Estimated by a model fitted to DFT

According to ML-predicted DFT-HSE06, the barium–carbon complex (Ba_Hf–C_i) in monoclinic HfO2 in No. 14 has a binding energy (positive if they attract) (Fermi level at the conduction band's bottom) of -0.7 eV.